Machine-learning estimates, not calculations

When Ca on Hf's site next to Si on Hf's site in HfZrO4 (space group Pc) (an ordered alloy) is calculated with ML-predicted HSE06 (remark: shallow levels aren't counted), the -2/-4 charge-state transition energy above the VBM is 5.33 eV.